Calculated results with some random noise added

Calculations on a nearest-neighbor Zr_{Y}–V_{O} pair in C-type yttria with approximate HSE yield a trap level E_t − E_v (+1/0) of 5.12 eV.